Estimated by a model fitted to DFT

surrogate r2SCAN+rVV10 gives Pm-3m HoTl(100) on Pm-3m SrTiO3(110) (remark: this method failed a lab check: work of separation) a work per unit area to separate the interface into two free surfaces of 2.19 J/m^2. surrogate r2SCAN+rVV10 gives Fm-3m Be2C(111) on P63/mmc MoTe2(0001) a work per unit area to separate the interface into two free surfaces of 0.37 J/m^2. surrogate r2SCAN+rVV10 predicts that ZrSi₂(001) (Cmcm) deposited on MoC(101̄0) (P6̄m2) has a work per unit area to separate the interface into two free surfaces of 3.67 J/m^2. surrogate r2SCAN+rVV10 predicts that LiZn(110) (Fd3̄m) deposited on AgInSe₂(110) (I4̄2d) (remark: this method failed a lab check: work of separation) has a work per unit area to separate the interface into two free surfaces of 1.54 J/m^2. surrogate r2SCAN+rVV10 predicts that TlBr(100) (Pm3̄m) deposited on CaF₂(110) (Fm3̄m) has a work per unit area to separate the interface into two free surfaces of 0.33 J/m^2. surrogate r2SCAN+rVV10 gives Bi₄Se₃(0001) (R3̄m) deposited on SiO₂(101) (I4̄2d) (remark: this method failed a lab check: work of separation) a work per unit area to separate the interface into two free surfaces of 1.06 J/m^2. surrogate r2SCAN+rVV10 gives Ru(101̄1) (P6₃/mmc) deposited on TaAs(103) (I4₁md) a work per unit area to separate the interface into two free surfaces of 3.84 J/m^2. surrogate r2SCAN+rVV10 gives I4/m Nb5Se4(110) on Fd-3m ScNi2(100) a work per unit area to separate the interface into two free surfaces of 2.04 J/m^2. surrogate r2SCAN+rVV10 predicts that Cr₃C₂(001) (Pnma) deposited on Fe(110) (Im3̄m) has a work per unit area to separate the interface into two free surfaces of 5.03 J/m^2. surrogate r2SCAN+rVV10 gives Zr₂Si(101) (I4/mcm) deposited on Ti₄O₅(100) (I4/m) a work per unit area to separate the interface into two free surfaces of 2.76 J/m^2. surrogate r2SCAN+rVV10 predicts that BaNb₄O₆(001) (P4/mmm) deposited on KLaS₂(101̄4) (R3̄m) (remark: this method failed a lab check: work of separation) has a work per unit area to separate the interface into two free surfaces of 1.81 J/m^2. surrogate r2SCAN+rVV10 predicts that Rh(111) on top of Mo-terminated Mo₃Si(110) (remark: this method has passed no lab check, and failed one on pairs that react) has a reversible work per unit area to separate the interface into two free surfaces of 5.16 J/m^2. surrogate r2SCAN+rVV10 predicts that LiPd(101̄1) (P6̄m2) deposited on BaPdS₂(110) (Cmcm) (remark: this method failed a lab check: work of separation) has a work per unit area to separate the interface into two free surfaces of 1.17 J/m^2. surrogate r2SCAN+rVV10 gives TiSb₂(101) (I4/mcm) deposited on W₂B(001) (I4/mcm) a work per unit area to separate the interface into two free surfaces of 3.67 J/m^2. surrogate r2SCAN+rVV10 gives Cmc21 MoP2(010) on I-42d AgGaTe2(101) (remark: this method failed a lab check: work of separation) a work per unit area to separate the interface into two free surfaces of 0.62 J/m^2. surrogate r2SCAN+rVV10 gives Ca(111) on top of Si₂N₂O(010) (remark: this method failed its lab check) a reversible work per unit area to separate the interface into two free surfaces of 2.46 J/m^2. surrogate r2SCAN+rVV10 gives LaCuO₃(112̄0) (R3̄c) deposited on RbSmSe₂(101̄4) (R3̄m) (remark: this method failed a lab check: work of separation) a work per unit area to separate the interface into two free surfaces of 1.19 J/m^2. surrogate r2SCAN+rVV10 predicts that Cmmm Nb5B6(010) on Pnma Ni2Si(101) has a work per unit area to separate the interface into two free surfaces of 4.57 J/m^2. surrogate r2SCAN+rVV10 gives KAlF₄(001) (P4/mbm) deposited on GaGeTe(0001) (R3̄m) a work per unit area to separate the interface into two free surfaces of 0.14 J/m^2. surrogate r2SCAN+rVV10 gives Cc Cu2SiSe3(010) on Cc Ga2Se3(010) a work per unit area to separate the interface into two free surfaces of 1.07 J/m^2. surrogate r2SCAN+rVV10 predicts that CuS(0001) (P6₃/mmc) deposited on ScPt(110) (Pm3̄m) has a work per unit area to separate the interface into two free surfaces of 2.29 J/m^2. surrogate r2SCAN+rVV10 predicts that Pm-3m MgAg(100) on Fddd RuAl2(001) (remark: this method failed a lab check: work of separation) has a work per unit area to separate the interface into two free surfaces of 2.25 J/m^2. surrogate r2SCAN+rVV10 gives P-3m1 Ti2O(0001) on Fd-3m Ti2C(111) a work per unit area to separate the interface into two free surfaces of 5.42 J/m^2. surrogate r2SCAN+rVV10 gives Y(0001) on Al2O3(100) (β-gallia structure) (remark: this method failed a lab check: a work of adhesion's change between two substrates) a reversible work per unit area to separate the interface into two free surfaces of 0.91 J/m^2.